Source of all values: a machine-learned model estimating the named method's output, not calculations or measurements. Some random noise has been added.

Within the estimated DFT-r2SCAN approximation, the segregation energy (final minus initial energy as the dopant leaves the semiconductor interior for the best interface site) for the Sn-on-Si substitution at the interface of EuSi2 on Si (110) (remark: an idealized interface) takes the value about -0.9 eV.
Entry for the complex formed by Cu-site Ba and Cu-site La (BaCu–LaCu) in cuprite (Cu2O): estimated DFT-HSE06 binding energy (neutral pair from neutral constituents, positive = bound) = 0.4 eV.
The estimated DFT-r2SCAN result for the interface segregation energy (referenced to the dopant inside the semiconductor, negative if the best interface site attracts it) of Bi at a site normally held by Si at the buried interface of Hf2Si-covered SiGe (100) (remark: an idealized interface) is about -1.3 eV.
The estimated DFT-HSE06 E_bind for neutral pair from neutral constituents (energy released on pairing) for the silicon-antimony pair (Si_O–Sb_Be) in wurtzite BeO is 4.6 eV.
The estimated r²SCAN+rVV10 data give the interfacial work of separation for RuAl (110) on YAlO3 (100) with Cr at an areal density of 10.5 nm^-2 between them (remark: this method failed a lab check: a work of adhesion's change between two substrates) as 2.17 J/m2.
Our estimated DFT-r2SCAN estimate of the relaxed work of separation (cost per unit area of detaching the film, with the impurity on the more favourable face) for Au (001) deposited over a sheet density of 2.2e14 C atoms per cm² on SnO2 (100) (remark: not checked against measurements) is 0.1 J/m2.
In the estimated DFT-HSE06 description of H on Ge's site next to interstitial Pt in diamond-cubic Ge (Fd-3m), the E_bind (energy released on pairing) for neutral pair from neutral constituents is about 3.1 eV.
Our estimated DFT-r2SCAN estimate of the interfacial work of separation (both surfaces relaxed, impurity retained by the one that binds it more strongly) for the Ni (111)/MgGa2O4 (001) stack with 1.4e15 B atoms per square centimetre between the layers (remark: not checked against measurements) is 1.4 J/m2.
This section concerns an overlayer of Mo (110) on CoSi (110) with S at 13.5 atoms per nm² at the buried interface (remark: not checked against measurements), whose work of separation (relaxed, with the impurity staying on whichever surface gives the lower energy) in estimated DFT-r2SCAN is 1.5 J/m2.
System: the In (101)-on-Al-ended LiAlO2 (101) interface carrying 1.1e15 atoms/cm² of S (remark: not checked against measurements); functional: estimated DFT-r2SCAN; interfacial work of separation (both surfaces relaxed, impurity retained by the one that binds it more strongly): about 1.0 J/m2.
What does estimated DFT-r2SCAN give for the relaxed separation work of the Nb (110)/tetragonal zirconia-type HfO2 (101) interface with 4.5 atoms/nm² of H (remark: not checked against measurements)? 1.5 J/m2.
We consider a complex of one vacancy and one C on adjoining lattice sites in Si with one Hf atom in an interstitial position attached, for which the estimated DFT-HSE06 interstitial detachment energy (cost of moving the added interstitial far from the cluster, all species neutral) is about 4.8 eV.
For reference, the estimated r²SCAN+rVV10 relaxed work of separation (cost per unit area of detaching the film, with the impurity on the more favourable face) for the Co (0001)/Al-ended LiAlO2 (101) interface after the addition of Al at a coverage of 0.50 ML (remark: this method failed a lab check: a work of adhesion's change between two substrates) is about 1.9 J/m2.
Checked the estimated DFT-r2SCAN solute segregation energy (energy with the dopant at its preferred interface site less that with it in the semiconductor) for B on a host lattice site at an interface site in the Re/Si (110) stack (remark: an idealized interface) and got about -0.9 eV.
